Approximate values from a learned model for possibly hypothetical materials.

We ran ML-r2SCAN+rVV10 on a stack of two BaSbSe<sub>2</sub>Cl monolayers (remark: this method failed a lab check) and found that its work of separation is 0.318 J/m².